Machine-learning estimates, not calculations

According to surrogate r2SCAN+rVV10, the F-43m GaN(100)/P4mm PbTiO3(100) interface has a work of separation of 1.95 J/m².

At the surrogate r2SCAN+rVV10 level, the P4/mmm TiAlN2(001) [rock salt (100)]/Pmmn CuTe(001) interface shows a work of separation of 1.17 J/m².

According to surrogate r2SCAN+rVV10, the Pm-3m PrMg(110)/Pm-3m ThTe(110) interface has a work of separation of 1.69 J/m².

At the surrogate r2SCAN+rVV10 level, the P6_3/mmc Zr(10-11)/Pnma YCuS2(100) interface (remark: this method failed a lab check: work of separation) shows a work of separation of 1.87 J/m².

At the surrogate r2SCAN+rVV10 level, the R-3m BaGeF6(01-12)/Pm-3m CsPbF3(100) interface shows a work of separation of 0.63 J/m².

At the surrogate r2SCAN+rVV10 level, the Fm-3m CoSi2(110)/Pm-3m TlCl(100) interface (remark: this method failed a lab check: work of separation) shows a work of separation of 0.57 J/m².

At the surrogate r2SCAN+rVV10 level, the P-3m1 PtSe2(0001)/F-43m YNiBi(100) interface (remark: this method failed a lab check: work of separation) shows a work of separation of 1.1 J/m².

According to surrogate r2SCAN+rVV10, the P6_3/mmc Zr(0001)/I4/mmm Sr2TiO4(001) interface (remark: this method failed a lab check: work of separation) has a work of separation of 1.78 J/m².

At the surrogate r2SCAN+rVV10 level, P63/mmc VP(10-10) on Pm-3m Ti3AlN(100) shows a work of separation of 2.93 J/m².

According to surrogate r2SCAN+rVV10, the P6_3/mmc Co(10-11)/P31c Si3N4(10-10) interface (remark: this method failed a lab check: work of separation) has a work of separation of 2.7 J/m².

According to surrogate r2SCAN+rVV10, the Fm-3m YSe(100)/R-3 Pd20Te7(01-12) interface has a work of separation of 2.2 J/m².

According to surrogate r2SCAN+rVV10, the P4/mbm Nb3Si2(111)/Pnnm CuSe2(010) interface has a work of separation of 3.19 J/m².

At the surrogate r2SCAN+rVV10 level, the I-42d CdSnAs2(110)/P-4m2 AlInAs2(112) [zincblende (110)] interface shows a work of separation of 1.46 J/m².

At the surrogate r2SCAN+rVV10 level, the P6_3/mcm Ti5Si3(10-11)/Fm-3m CaF2(110) interface (remark: this method failed a lab check: work of separation) shows a work of separation of 1.13 J/m².

At the surrogate r2SCAN+rVV10 level, the Ga2O3(11−20) (corundum structure)–Mg(0001) interface (remark: this method failed a lab check: a work of adhesion's change between two substrates) shows a work of separation of 2.32 J/m².

At the surrogate r2SCAN+rVV10 level, the Im-3m Ta(110)/P4/mmm TiAl(101) interface shows a work of separation of 4.21 J/m².

At the surrogate r2SCAN+rVV10 level, the F-43m CdSe(110)/Fm-3m Mg2Si(110) interface shows a work of separation of 1.43 J/m².

At the surrogate r2SCAN+rVV10 level, Cmcm CaAg(010) on P63/mmc GaS(0001) (remark: this method failed a lab check: work of separation) shows a work of separation of 0.74 J/m².

At the surrogate r2SCAN+rVV10 level, Fd-3m LuRh2(100) on Pm-3m Cu3Au(110) shows a work of separation of 3.71 J/m².

According to surrogate r2SCAN+rVV10, the Imm2 Cu2GeTe3(101)/Fm-3m La(111) interface has a work of separation of 2.18 J/m².

At the surrogate r2SCAN+rVV10 level, the Pm-3m YbIn(110)/I4_1md TaP(001) interface shows a work of separation of 3.1 J/m².

According to surrogate r2SCAN+rVV10, the Pm-3m Cu3Au(100)/I4/mcm Nb5Ge3(110) interface has a work of separation of 3.63 J/m².

According to surrogate r2SCAN+rVV10, the Pm-3m LaZn(110)/I4/m Nb5Te4(110) interface has a work of separation of 1.35 J/m².

According to surrogate r2SCAN+rVV10, the Im-3m Na(110)/Cmcm NbB(111) interface has a work of separation of 1.35 J/m².

According to surrogate r2SCAN+rVV10, the Fddd Ag2SO4(011)/Pbam Bi2Al4O9(100) interface has a work of separation of 0.96 J/m².

At the surrogate r2SCAN+rVV10 level, the Fm-3m Co2FeAl(110)/Fm-3m Tl2PtCl6(110) interface (remark: this method failed a lab check: work of separation) shows a work of separation of 1.28 J/m².

At the surrogate r2SCAN+rVV10 level, I41/amd Sn(101) on I4/mcm Mo2B(211) shows a work of separation of 2.66 J/m².

At the surrogate r2SCAN+rVV10 level, the Cmcm NbB(001)/P-4m2 InGaSb2(100) [zincblende (110)] interface (remark: this method failed a lab check: work of separation) shows a work of separation of 1.88 J/m².

At the surrogate r2SCAN+rVV10 level, the Pm-3m ErMg(110)/Fm-3m Mg2Sn(111) interface (remark: this method failed a lab check: work of separation) shows a work of separation of 1.42 J/m².

According to surrogate r2SCAN+rVV10, the Pa-3 PdAs2(111)/Pm-3m LuPd(111) interface has a work of separation of 3.6 J/m².

At the surrogate r2SCAN+rVV10 level, P-3m1 La2O3(0001) on F-43m GaAs(110) shows a work of separation of 0.83 J/m².

At the surrogate r2SCAN+rVV10 level, the R-3m PdCoO2(01-12)/F-43m NbFeSb(110) interface (remark: this method failed a lab check: work of separation) shows a work of separation of 2.88 J/m².